A fitted model's guesses for materials that may not exist (not calculations)

Calculations on TaAs2(10-1)/AgBr(111) with ML-r2SCAN+rVV10 with HSE06 band edges (remark: this method failed a lab check) yield an n-type barrier height of 1.18 eV.

Calculations on amorphous Sb12Ge18Te48In22 with ML-r2SCAN+rVV10 (remark: a learned potential made the glass) yield an energy of formation from the elements of -0.11 eV/atom.

Calculations on Rb16Cs7InRh8Cl48 (space group P-3m1) with ML-DFT-r2SCAN yield a ΔHf of -1.76 eV/atom.

With ML-r2SCAN with HSE06 band edges, we obtain for the Fe3Si/InAlAs2(110) interface (remark: this method failed a lab check) an n-type barrier height of 0.37 eV.

Calculations on Sc14Re18Ir6AuN10 (space group P1) with ML-DFT-r2SCAN yield a K0 of 252 GPa.

Calculations on BeLi4P12 (space group Im-3) with ML-DFT-r2SCAN yield a plasma frequency of 2.38 eV.

Calculations on melt-quenched amorphous Al0.52Ca0.48Ox with ML-r2SCAN with HSE06's shift (remark: a learned potential made the glass; this method failed a lab check) yield a predicted Tauc gap energy ET of 5.28 eV.

With ML-DFT-r2SCAN, we obtain for AgCa3O6 (space group P2/m) an effective mass of a hole (m*h) of 5.2 m_e.

Calculations on an O_{Te} center in Ga2Te5 (space group Cmc21) (growth conditions giving the lowest defect formation energy) with ML-r2SCAN+rVV10 with HSE06 band edges (remark: further charges may be stable) yield a midgap formation energy of 1.34 eV.

With ML-DFT-r2SCAN, we obtain for the Ti2AlN/AlN(000-1) interface a γ_int of -0.33 J/m².

With ML-r2SCAN with HSE06 band edges, we obtain for a Co_{B} center in Ag2GaBSe4 (space group I-4) (growth conditions giving the lowest defect formation energy) (remark: further charges may be stable) a midgap formation energy of 0.31 eV.

With ML-DFT-r2SCAN, we obtain for the (101) facet of Mo3N20 (space group I41/amd) an E_vac − EF of 4.52 eV.

With ML-DFT-r2SCAN, we obtain for the (001) facet of SrLaSnN (space group Cmcm) an E_vac − EF of 2.81 eV.

Calculations on GaSb/In0.5625Al0.4375As on In0.75Al0.25P(110) with ML-HSE06 + spin-orbit coupling (remark: this method failed a lab check) yield a VBM of the first layer relative to the second layer of 1.17 eV.

Calculations on C12H11BrF4O (space group P-1) with ML-r2SCAN+rVV10 yield an average electron effective mass of 5.9 m_e.

Calculations on SnSe(111) (Cmcm) deposited on Cr2O3(0001) with ML-r2SCAN+rVV10 (remark: this method failed a lab check) yield a work of separation of 0.97 J/m².